{"formula": "Ga2HfCl6", "sg": "P21/c", "xc": "ML-r2SCAN+rVV10", "average electron effective mass [m0]": 2.4}
{"formula": "a-SiO2/(Sr,Pm)Ox/a-HfO2 (Sr:Pm = 75:25 in the interlayer)", "xc": "ML-r²SCAN", "remark": "a learned potential made the glass; this method failed a lab check; the HfO2 is largely crystalline", "threshold voltage shift [V]": -1.04}